Neural-network predictions for possibly hypothetical materials.

| formula | space group | theory | remark | highest phonon wavenumber at q = 0 (without LO–TO splitting) [cm-1] |
|---|---|---|---|---|
| AgInGeS4 | Imma | ML-DFT (r2SCAN) | without LO-TO splitting | 365 |
| CuLaBaSe3 | Pnma, orthorhombic | ML-r²SCAN+rVV10 | without LO-TO splitting | 196 |